Estimated by a model fitted to DFT

| crystal | functional | remark | result |
|---|---|---|---|
| cubic Nb$_{3}$Te(100) with a tetragonal Hf$_{5}$Te$_{4}$(110) overlayer | ML-predicted r2SCAN+rVV10 | - | work of interfacial separation 1.87 J m⁻² |
| orthorhombic NdGaO$_{3}$(001) with a cubic Cu(110) overlayer | ML-predicted r2SCAN+rVV10 | this method failed a lab check: work of separation | work of interfacial separation 1.37 J m⁻² |
| Bi(0001) deposited on VB(111) | ML-predicted r2SCAN+rVV10 | this method has passed no lab check, and failed one on pairs that react | work of separation (WoS) 1.23 J m⁻² |
| I41md NbP(101) on I-42d CuGaSe2(101) | ML-predicted r2SCAN+rVV10 | this method failed a lab check: work of separation | work of interfacial separation 1.98 J m⁻² |
| cubic CuAu$_{3}$(111) with a cubic VTc(100) overlayer | ML-predicted r2SCAN+rVV10 | - | work of interfacial separation 3.63 J m⁻² |
| hexagonal MgB$_{2}$(10$\bar{1}$1) with a tetragonal TaNi$_{2}$(001) overlayer | ML-predicted r2SCAN+rVV10 | - | work of interfacial separation 3.77 J m⁻² |
| cubic HgF$_{2}$(100) with a tetragonal Y$_{2}$BiO$_{2}$(001) overlayer | ML-predicted r2SCAN+rVV10 | this method failed a lab check: work of separation | work of interfacial separation 3.88 J m⁻² |
| tetragonal TaBO$_{4}$(110) with an orthorhombic PdGe(101) overlayer | ML-predicted r2SCAN+rVV10 | this method failed a lab check: work of separation | work of interfacial separation 0.71 J m⁻² |
| CuAu(101) deposited on Sc-terminated ScB$_{2}$(11$\bar{2}$1) | ML-predicted r2SCAN+rVV10 | this method has passed no lab check, and failed one on pairs that react | work of separation (WoS) 2.38 J m⁻² |
| P6/mmm LaCu2(10-11) on Fm-3m Pt(111) | ML-predicted r2SCAN+rVV10 | - | work of interfacial separation 3.86 J m⁻² |
| trigonal CaMg$_{2}$As$_{2}$(10$\bar{1}$1) with a tetragonal In(001) overlayer | ML-predicted r2SCAN+rVV10 | this method failed a lab check: work of separation | work of interfacial separation 0.66 J m⁻² |
| Pbcn W2C(101) on Fm-3m Rh(110) | ML-predicted r2SCAN+rVV10 | - | work of interfacial separation 5.38 J m⁻² |